Output of a DFT surrogate for materials that may not exist:

Mg10Mn3O16 in C2/m, (100) surface | ML-r²SCAN+U | surface formation energy 1.16 J/m^2
Rh2 S6 Si1 Zn1(031) in Imma | ML-RPBE | RPBE adsorption energy of H -0.31 eV
Sr2Zn3As2O2 in I4/mmm | ML-r²SCAN | static relative permittivity 22.1
WSe2 monolayer channel with an a-Si0.6Ca0.4O1.6 dielectric | ML-r²SCAN with hybrid band edges (remark: a learned potential made the glass; this method failed a lab check) | ΔE_c (Si0.6Ca0.4O1.6 minus WSe2) 2.36 eV
ordered Si2Sn0.6Ge0.4Ru in P-42m | ML-r²SCAN | ħω_p 1.86 eV
Y5BiTe5 in C2/m | ML-r²SCAN+rVV10 | ħω_p 3.35 eV
TiRu (100) on top of ZrPtGe (100), lattice match 2 | ML-r²SCAN+rVV10 (remark: this method failed a lab check) | work of separation (WoS) 4.81 J/m^2
As1 F6 O12 Sr5 V3 in P3 | ML-r²SCAN | static relative permittivity 12.9